At the ML-r²SCAN level, TiRe on AlGaN2(000-1) shows an interfacial energy of 1.0 J/m².

According to ML-r2SCAN+rVV10 with HSE06 band edges, the Ti3C2Cl2–MoSi2N4 monolayer interface (remark: this method failed a lab check) has an electron Schottky barrier of 1.2 eV.

At the ML-r2SCAN+rVV10 level, CuRb2Cl3 (space group Pnma) shows an E_f of -1.8 eV atom⁻¹.

At the ML-r²SCAN level, the (10-13) surface of GdGaSn (space group P63/mmc) shows a γ_surf of 0.8 J/m².

At the ML-r2SCAN with HSE06 band edges level, a native N interstitial (N_i) in Zn2SrN2 (space group I4/mcm) (Δμ at the growth limit of lowest defect ΔHf) (remark: further charges may be stable) shows a midgap formation energy of 3.0 eV.

According to ML-r²SCAN, the (100) surface of Zr3ZnS3 (space group Cmcm) has a work function Φ of 3.7 eV.

According to ML-r2SCAN+rVV10, MoSiOH glass (atomic ratio Mo:Si:O:H = 6:22:65:7, ρ = 2.744 g/cm³) (remark: a learned potential made the glass) has a formation energy per atom of -2.3 eV atom⁻¹.

According to ML-r2SCAN+rVV10, the (100) C7H12N2O6 surface (space group P2_1) has a γ_surf of 0.2 J/m².

At the ML-r2SCAN+U level, TiGaBiSrO6 (space group R3) shows a B0 of 139 GPa.

At the ML-r2SCAN+D3 level, SbSeS glass (atomic ratio Sb:Se:S = 26:16:58) (remark: a learned potential made the glass) shows an estimated energy gap excluding band tails of 1.3 eV.

According to ML-r²SCAN, SnNiCd (space group P4/nmm) has a room-temperature resistivity of 11 μΩ-cm.

According to ML-r2SCAN with HSE06 band edges, the RhBi/Ge(001) interface (remark: this method failed a lab check) has an electron Schottky barrier of 0.7 eV.

According to ML-r²SCAN, the HfPt3/AlN(0001) interface has an interfacial energy of 2.1 J/m².

At the ML model of a learned potential level, GeAsSe glass (atomic ratio Ge:As:Se = 6:56:38) shows a mass density of 4.3 g/cm3.

According to ML-r²SCAN, GaZnAlBeO5 (space group C2/m) has a static relative permittivity of 10.

According to ML-r2SCAN+U, AgNi4Co2RbF16 (space group P-3) has a modulus of elasticity in shear of 31 GPa.

According to ML-r2SCAN+rVV10, the (101) BeCd3Te4 surface (space group I-42m) has a γ_surf of 0.5 J/m².

According to ML-r2SCAN+rVV10 with HSE06 band edges, monolayer HfSe2 on Ni(111) (remark: this method failed a lab check) has an electron Schottky barrier of 0.2 eV.

According to ML-r²SCAN, Ga2VZr2 (space group P4/mbm) has an E_f of -0.6 eV atom⁻¹.

At the ML-r²SCAN level, the Al–Si antisite pair in AlRe2Si (space group P4/mmm) (charge: 0) shows a formation energy of a close antisite pair of -0.1 eV.

At the ML-r2SCAN+rVV10 level, Ge9H12O3S (space group P2_1) shows a valence-band hole effective mass of 2.0 mₑ.

At the ML-r²SCAN level, the (10-10) surface of Cd2MgIrO6 (space group P63mc) shows a valence band maximum below the vacuum level of 5.6 eV.

According to an ML model of the study of adsorption in HSE06+D4 (starting from r2SCAN's structures), the (001) InTi4Y2Si3 surface (space group P-4m2) has a H adsorption energy (HSE06+D4) of -0.6 eV.

At the ML-r2SCAN+rVV10 level, SrAl4O7(001) (C2/c) with a PrCd(111) (Pm-3m) overlayer (remark: this method failed a lab check) shows an interface separation energy of 1.8 J/m².